Predictions of a model fitted to DFT (not first-principles results)

Q: What does ML-r2SCAN give for amorphous Ni63Ge28Co9 (remark: a learned potential made the glass; the modulus is about 15% above a fully relaxed glass's)?
A: The Young's modulus of elasticity is 109 GPa.

Task: estimate the ML-r2SCAN+rVV10 result for C13H8N2O5 (space group P-1).
Answer: incompressibility 15 GPa

Q: What does ML-r2SCAN give for Sr6MgBe4GeP6 (space group C2/c)?
A: The formation energy from the elements is -1.0 eV per atom.

Q: What does ML-r2SCAN+rVV10 with HSE06 band edges give for a Pm-3m RbCaF3(110)/Pm-3m SrTiO3(110) stack?
A: The VBO (RbCaF3 relative to SrTiO3) is -3.1 eV.